# A fitted model's guesses (not calculations)

According to ML-r2SCAN+U, the (100) surface of SmFeO3 [Pnma] (from the bulk band edges) (remark: 4f levels left out) has an ionization energy of 6.21 eV.
According to ML-r²SCAN, the (110) surface of Y4TiO8 [Pnma] (from the bulk band edges) has an ionization energy of 5.16 eV.
At the ML-HSE level, the (11-20) surface of Sr3Mo3WOF24 [P-3m1] (from the bulk band edges) shows an ionization energy of 7.12 eV.
At the ML-r²SCAN level, the (01-111) surface of MgMnN2 [R-3m] (from the bulk band edges) shows an ionization energy of 4.47 eV.
According to ML-r²SCAN, the (001) surface of CsHoW2O8 [C2/c] (from the bulk band edges) (remark: 4f levels left out) has an ionization energy of 7.31 eV.
At the ML-r²SCAN level, the (110) surface of Cs2Mg3Te4 [Ibam] (from the bulk band edges) shows an ionization energy of 4.57 eV.
According to ML-r²SCAN, the (010) surface of Al4Pa2O11 [P-1] (from the bulk band edges) has an ionization energy of 7.07 eV.
According to ML-HSE, the (10-1) surface of Sr2GeS4 [P21] (from the bulk band edges) has an ionization energy of 5.37 eV.
According to ML-r²SCAN, the (110) surface of Dy3InS6 [Cmc21] (from the bulk band edges) (remark: 4f levels left out) has an ionization energy of 6.13 eV.
At the ML-HSE level, the (10-10) surface of SrCV2O8 [P-3m1] (from the bulk band edges) shows an ionization energy of 9.87 eV.
According to ML-HSE, the (010) surface of Na2Ni(PO4)F [P21/c] (from the bulk band edges) has an ionization energy of 6.76 eV.
At the ML-r²SCAN level, the (100) surface of dicalcium silicide [Pnma] (from the bulk band edges) shows an ionization energy of 2.35 eV.